Zr7V2Cu30O35 in P1
functional: ML-r2SCAN+U+rVV10
bulk modulus: 91 GPa

ordered GaAs0.8P0.2 in R3m, #160, temperature: 300
functional: ML-r2SCAN+rVV10
mean lattice thermal conductivity with one isotope of each element at 300 K by the Boltzmann equation in r2SCAN: 38 W/(m K)